Fm-3m GeTe(110) on R-3c LaAlO3(0001), fit 2 by ML-r2SCAN+rVV10 with HSE06 band edges -> valence band discontinuity ΔEv (positive if higher in GeTe) 3.9 eV
Sr2Mg(NO3)2 in R-3m, No. 166, Ba_Sr center by ML-HSE06 (remark: further charges may be stable) -> E(+/0) - E_VBM 0.6 eV
(210)-oriented Mg3GaO surface in Pm-3m, No. 221 by ML-PBEsol -> work function Φ 3.6 eV
HfNb3V8 in P3m1, No. 156 by ML-r²SCAN -> bulk modulus K 179 GPa
Tl5O2 in C2/c, (010) surface by ML-RPBE -> RPBE adsorption energy of C 4.5 eV
BaNiO3 in P6_3/mmc, No. 194, H_i center by ML-r2SCAN with HSE06 band edges (remark: further charges may be stable) -> E(+/0) - E_VBM 2.3 eV
(100)-oriented CuCo2Se4 surface in Fd-3m, No. 227 by ML-r²SCAN -> H adsorption energy (r2SCAN) -0.2 eV
Cr(110)–Mo2B(101) (CuAl2 type) interface by ML-r2SCAN+rVV10 (remark: this method failed a lab check) -> ideal work of separation (W_sep) 4.6 J/m2
a-Ga0.7Al0.3O1.5/GaN stack by ML-r2SCAN with hybrid band edges (remark: a learned potential made the glass; this method failed a lab check) -> ΔEc (barrier for electrons) 0.9 eV
LiCd2IBr2ClF in P2_1, No. 4 by ML-HSE06 -> estimated Eg 3.4 eV
LaPdSi2 in Cmcm by ML-r²SCAN -> ΔEf -0.9 eV per atom
MnSnGeO5 in C2/c, No. 15, O vacancy (V_O) diffusion, ion charge: -2, path: the easiest by ML-HSE06 on a learned potential's paths -> diffusion barrier 0.7 eV